# Predictions of a model fitted to DFT for real and hypothetical materials

Ba₄SrAlCr₃Ag₁₂ (I4/mmm)
functional: ML-r2SCAN
predicted electronic band gap: 0.00 eV

InGaAs (In fraction 0.5625)/Al₀.₅₆₂₅Ga₀.₄₃₇₅As₀.₆₈₇₅Sb₀.₃₁₂₅, strained to GaAs (110)
functional: ML-HSE06 + spin-orbit coupling
remark: this method failed a lab check
conduction band step from the first layer to the second layer: 0.52 eV

amorphous Si61Zr21Ti13Al5 oxynitride with 19% N
functional: ML-r2SCAN with HSE06's shift
remark: a learned potential made the glass; this method failed a lab check
predicted Eg (Tauc): 3.86 eV

LiTi₄N₄ (I4/mmm)
functional: ML-PBEsol
ΔEf: -1.64 eV per atom